These calculated values have been blurred a little, so none is exact

bixbyite In2O3 [Ia-3], Zn substituting for In immediately neighbouring Al occupying one In site by approximate HSE06 → binding energy with the Fermi level at mid-gap 0.07 eV
InGaZnO4 [P2/m], aluminum at a zinc site next to an oxygen interstitial, an ordered alloy by approximate HSE06 → complex binding energy, Al_Zn(+1) + O_i(-2) → Al_Zn–O_i(-1) 1.61 eV
CuAu-I ordered InGaAs2, As vacancy next to a V_Ga vacancy, an ordered alloy by approximate HSE06 (remark: v_Ga can rearrange into a lower defect) → binding energy (positive if they attract) (v_As(+1) + v_Ga(-1) → v_As–v_Ga(0)) 1.86 eV
baddeleyite-type HfO2, single Sn atom replacing Hf and a vacancy left by a missing Hf atom on neighbouring sites by approximate HSE06 (remark: Sn_Hf–v_Hf(-4) may not be converged; Sn_Hf–v_Hf can rearrange into a lower defect; v_Hf(-4) may not be converged) → binding energy for E_F pinned at mid-gap 0.19 eV
zinc-blende CdTe [F-43m], nearest-neighbour configuration of the Te monovacancy and the Na-on-Cd substitution by approximate HSE06 → neutral complex dissociation energy 1.82 eV
rutile SnO2, In_Sn-Zn_Sn pair by approximate HSE06 (remark: the host may rearrange around In_Sn–Zn_Sn(0); the host may rearrange around Zn_Sn(+2)) → equilibrium binding energy at the valence band's top 0.33 eV
silicon, Fe_i interstitial beside substitutional Ge on the Si sublattice by approximate HSE06 → binding energy of the neutral pair -0.13 eV
monoclinic ZrO2, first-neighbour pair formed by N occupying one O site and one Mg atom in place of a host Zr atom by approximate HSE06 (remark: the host may rearrange around N_O(+3)) → binding energy associated with Mg_Zr(-2) + N_O(+3) → Mg_Zr–N_O(+1) 2.04 eV